Formula; Space group; Functional; Linear birefringence
orthorhombic CsPbPdF5; Imma; ML-r²SCAN+U and HSE06; 0.054